- Sr3BSbN2 (Pm-3m): ML-r2SCAN meta-GGA θ$_{D}$ (from mean phonon frequency) 553 K
- BaCuSb (I4$_{1}$md): ML-r2SCAN meta-GGA θ$_{D}$ (from mean phonon frequency) 195 K
- La2BeVO6 (P21/c): ML-r2SCAN+U θ$_{D}$ (from mean phonon frequency) 693 K
- Ba$_{3}$CaHf$_{8}$O$_{20}$ (I4$_{1}$/amd): ML-r2SCAN meta-GGA θ$_{D}$ (from mean phonon frequency) 615 K
- La$_{2}$SiTeO$_{4}$ (P2$_{1}$/c): ML-r2SCAN meta-GGA θ$_{D}$ (from mean phonon frequency) 641 K
- K3CdGeSb2P (P-1): ML-r2SCAN meta-GGA θ$_{D}$ (from mean phonon frequency) 238 K
- Ti$_{45}$Al$_{6}$Ga$_{5}$Pd$_{4}$ (P4/mmm): ML-r2SCAN meta-GGA θ$_{D}$ (from mean phonon frequency) 377 K
- Mn$_{2}$AlCr$_{3}$S$_{8}$ (R-3m): ML-r2SCAN meta-GGA θ$_{D}$ (from mean phonon frequency) 478 K